Machine-learning estimates for real and hypothetical materials (not simulated directly)

Compound, Space group, Case, Functional, Result
CrF4Rb, C2/m, -, ML-r2SCAN+U+rVV10, hole effective mass 15.5 m_0
CdO5Se2, C2/c, -, ML-r2SCAN+rVV10, hole effective mass 2.52 m_0
Mg2S2SeSn, Immm, carriers: holes, "ML-HSE06 with spin-orbit coupling where it matters, averaged at 300 K, over all directions", HSE06 mean hole effective mass mh* 0.261 m_0
As2IrLiTi2, Pm, -, ML-r²SCAN, hole effective mass 0.95 m_0
Li3As2O5, P-1, -, ML-r2SCAN+U, hole effective mass 3.6 m_0
GdO4Ru, P-1, -, "ML-HSE06 with spin-orbit coupling where it matters, averaged at 300 K", HSE06 mean hole effective mass mh* 4.6 m_0
BFeSe3, P-1, -, ML-r2SCAN+rVV10, hole effective mass 1.29 m_0
Na6MnI8, Fm-3m, -, ML-r2SCAN+U+rVV10, hole effective mass 1.87 m_0
BaMg4O15Ti5, P4/mmm, -, ML-r²SCAN, hole effective mass 2.15 m_0
BCa2CrH10, I-4m2, -, ML-r²SCAN, hole effective mass 11.6 m_0
AgAsGe2S6, C2/c, -, ML-r²SCAN, hole effective mass 1.37 m_0
F21Fr6Hg2Rb3Sb, P21, -, ML-r²SCAN, hole effective mass 21.4 m_0
Ca3Si2O7, C2/c, -, ML-r²SCAN, hole effective mass 7.0 m_0
BiO6P2Pt, C2, -, ML-r2SCAN+rVV10, hole effective mass 2.54 m_0
Al3Ga3MnSe6Te7Zn3, C2, -, ML-r2SCAN+rVV10, hole effective mass 1.22 m_0
CoCu2IrS3Se, P-1, -, ML-r²SCAN, hole effective mass 1.20 m_0